## rhombohedral CdInAsTe (R3m)
ML-r2SCAN+rVV10 results
mean electron effective mass: 0.05 m_e